Estimates for ideal, clean interfaces

NbAu2(11-20) [P6/mmm]/TaC(100) [Fm-3m] interface by estimated r2SCAN+rVV10 => work of separation per unit area 2.66 J/m2
Mo(110)/Ni2B(112) (CuAl2 type) stack by estimated r2SCAN+rVV10 (remark: this method has passed no lab check, and failed one on pairs that react) => interface separation energy 4.94 J/m2
GaN(110) [F-43m]/SrMg2As2(10-11) [P-3m1] interface by estimated r2SCAN+rVV10 => work of separation per unit area 0.99 J/m2
NbAu2(10-10) [P6/mmm]/YIr2(110) [Fd-3m] interface by estimated r2SCAN+rVV10 => work of separation per unit area 4.9 J/m2
ScSi(111) [Cmcm]/Au(110) [Fm-3m] interface by estimated r2SCAN+rVV10 => work of separation per unit area 2.54 J/m2
P6/mmm YGa2(0001) on Fm-3m Rb2PbCl6(110) by estimated r2SCAN+rVV10 (remark: this method failed a lab check: work of separation) => work of separation per unit area 3.29 J/m2
Pt(001)/OsO2(110) (rutile type) stack by estimated r2SCAN+rVV10 (remark: this method has passed no lab check, and failed one on pairs that react) => interface separation energy 2.08 J/m2
La(111)/HfSi2(101) (C49 type) stack by estimated r2SCAN+rVV10 (remark: this method has passed no lab check, and failed one on pairs that react) => interface separation energy 2.7 J/m2
GeO2(10-10) [P3121]/GaP(110) [F-43m] interface by estimated r2SCAN+rVV10 => work of separation per unit area 1.36 J/m2
Tm(0001) [P63/mmc]/CuAl2(110) [I4/mcm] interface by estimated r2SCAN+rVV10 => work of separation per unit area 2.95 J/m2
Ru2Si(001) [Pnma]/MnIr(112) [P4/mmm] interface by estimated r2SCAN+rVV10 => work of separation per unit area 5.27 J/m2
LuIr2(100) [Fd-3m]/Mo(111) [Im-3m] interface by estimated r2SCAN+rVV10 => work of separation per unit area 4.64 J/m2
P4/mmm BaNb4O6(001) on Fd-3m C(100) by estimated r2SCAN+rVV10 (remark: this method failed a lab check: work of separation) => work of separation per unit area 3.26 J/m2
Co(100) [Fm-3m]/Gd2BiO2(101) [I4/mmm] interface by estimated r2SCAN+rVV10 => work of separation per unit area 1.9 J/m2
Mo2C(101) [Pbcn]/Tm(0001) [P63/mmc] interface by estimated r2SCAN+rVV10 => work of separation per unit area 4.06 J/m2
Ba(110)/Sn-terminated SrSnO3(010) (orthorhombic perovskite type) stack by estimated r2SCAN+rVV10 (remark: this method failed a lab check: a work of adhesion's change between two substrates) => interface separation energy 2.82 J/m2
Ga2AsP(001) [P-4m2] [zincblende (100)]/SrHfO3(010) [Pnma] interface by estimated r2SCAN+rVV10 => work of separation per unit area 1.53 J/m2
Ni(111) on TaSi2(0001) (C40 structure) by estimated r2SCAN+rVV10 (remark: this method has passed no lab check, and failed one on pairs that react) => interface separation energy 4.71 J/m2
Nb5Se4(110) [I4/m]/Ni2B(110) [I4/mcm] interface by estimated r2SCAN+rVV10 => work of separation per unit area 2.43 J/m2
I4/m Nb4N5(100) on P3121 Se(10-10) by estimated r2SCAN+rVV10 (remark: this method failed a lab check: work of separation) => work of separation per unit area 1.7 J/m2
YGa2(11-20) [P6/mmm]/CuAl2(110) [I4/mcm] interface by estimated r2SCAN+rVV10 => work of separation per unit area 2.3 J/m2
NiSi2(110) [Fm-3m]/Sc2S3(001) [Fddd] interface by estimated r2SCAN+rVV10 (remark: this method failed a lab check: work of separation) => work of separation per unit area 0.86 J/m2
NbP(103) [I41md]/WSe2(0001) [P63/mmc] interface by estimated r2SCAN+rVV10 (remark: this method failed a lab check: work of separation) => work of separation per unit area 0.39 J/m2
TiW(110) [Fd-3m] [bcc (110)]/VP(10-10) [P63/mmc] interface by estimated r2SCAN+rVV10 => work of separation per unit area 4.03 J/m2